Estimates for ideal, clean interfaces

Compound  Method  Remark  Work of separation [J/m²]
film of tetragonal Sn(100) on hexagonal ZnO(0001)A  surrogate r2SCAN+rVV10  this method failed a lab check: work of separation  1.75
I41/a BaWO4(101) on Pnma GeS(001)  surrogate r2SCAN+rVV10  -  0.34
P63/mmc AlTi4N3(0001) on F-43m NbRuSb(100)  surrogate r2SCAN+rVV10  this method failed a lab check: work of separation  3.44
film of tetragonal Zr₃Si(100) on TaN(101̄1) [P6̄2m]  surrogate r2SCAN+rVV10  -  4.06
film of cubic V₃Sn(111) on fcc Ag(100)  surrogate r2SCAN+rVV10  -  2.41
film of rhombohedral KLaTe₂(112̄0) on cubic PbSe(111)  surrogate r2SCAN+rVV10  -  0.49
film of L12 VIr₃(111) on orthorhombic YFeO₃(110)  surrogate r2SCAN+rVV10  this method failed a lab check: work of separation  2.45
film of cubic HfW₂(111) on rhombohedral CdCl₂(0001)  surrogate r2SCAN+rVV10  this method failed a lab check: work of separation  1.08
film of bcc Cs(110) on trigonal ZrTe₂(0001)  surrogate r2SCAN+rVV10  -  0.85
film of orthorhombic ScSi(001) on rhombohedral BiAlO₃(112̄0)  surrogate r2SCAN+rVV10  this method failed a lab check: work of separation  2.17
film of bcc Mo(110) on B2 VTc(111)  surrogate r2SCAN+rVV10  -  5.02
film of hexagonal TlInS₂(101̄0) on spinel MgSc₂S₄(100)  surrogate r2SCAN+rVV10  -  0.63
film of rhombohedral HgIn(101̄4) on SiC(100) [F4̄3m]  surrogate r2SCAN+rVV10  this method failed a lab check: work of separation  2.91
Fm-3m Pd(110) on Pnma PrScO3(100)  surrogate r2SCAN+rVV10  this method failed a lab check: work of separation  1.95
film of cubic LaTe(100) on pyrochlore Gd₂Ti₂O₇(100)  surrogate r2SCAN+rVV10  this method failed a lab check: work of separation  1.33
film of tetragonal Sr₃Ti₂O₇(001) on cubic CsPbBr₃(100)  surrogate r2SCAN+rVV10  -  0.67